# Approximate values from a learned model for materials that may not exist (not simulated directly)

We ran ML-r²SCAN with HSE06's shift on Zr0.54Ti0.4W0.06O2.06 glass (remark: a learned potential made the glass; this method failed a lab check) and found that its estimated Tauc gap energy ET is 4.17 eV. We ran ML-r²SCAN with HSE06's shift on Zr0.79Ca0.16P0.05O1.865 glass (remark: a learned potential made the glass; this method failed a lab check) and found that its estimated Tauc gap energy ET is 5.21 eV. When Si0.61La0.34Zr0.05O1.83 glass is calculated with ML-r²SCAN with HSE06's shift (remark: a learned potential made the glass; this method failed a lab check), the estimated Tauc gap energy ET is 6.23 eV. We ran ML-r²SCAN with HSE06's shift on La0.81Ti0.16Lu0.03O1.58 glass (remark: a learned potential made the glass; this method failed a lab check) and found that its estimated Tauc gap energy ET is 4.67 eV. We ran ML-r²SCAN with HSE06's shift on amorphous Ge60Se32Te8 (remark: a learned potential made the glass; this method failed a lab check) and found that its estimated Tauc gap energy ET is 0.49 eV. When B0.6P0.21Al0.13Li0.06O1.65 glass is calculated with ML-r²SCAN with HSE06's shift (remark: a learned potential made the glass; this method failed a lab check), the estimated Tauc gap energy ET is 7.66 eV. We ran ML-r²SCAN with HSE06's shift on amorphous Ta82Nb12Hf6 oxide (remark: a learned potential made the glass; this method failed a lab check) and found that its estimated Tauc gap energy ET is 4.52 eV. When Ga0.19Si0.23Te0.58 glass is calculated with ML-r²SCAN with HSE06's shift (remark: a learned potential made the glass; this method failed a lab check), the estimated Tauc gap energy ET is 1.13 eV.